Machine-learning estimates, not calculations

| Compound | Space group | System | Functional | Result |
|---|---|---|---|---|
| 3C-SiC | - | Ta_i(+3) | ML-predicted r2SCAN | kinetic barrier to long-range diffusion 2.08 eV |
| Al2O3 | R-3c | interstitially diffusing Ni, q = +1, corundum | surrogate r2SCAN | diffusion barrier 1.96 eV |
| GeO2 | P42/mnm | interstitially diffusing C [+2], rutile | ML-predicted r2SCAN | energy barrier for diffusion (excluding formation) 1.68 eV |